Machine-learning estimates, not calculations

low quartz (SiO2), Ga–Sc complex (Ga_Si–Sc_Si); estimated HSE06 (remark: shallow levels aren't counted); (1−/2−) level relative to the valence band maximum 3.27 eV
polar orthorhombic HfO2 in Pca21, Mn–Na complex (Mn_i–Na_i); ML-predicted HSE06 (remark: shallow levels aren't counted); (2+/1+) level relative to the valence band maximum 3.52 eV